Machine-learning estimates for possibly hypothetical materials

R-3c Ga2O3(0001) on R-3m Bi2Se3(0001) by ML-r2SCAN+rVV10 (remark: this method failed a lab check) => work of interfacial separation 0.39 J/m2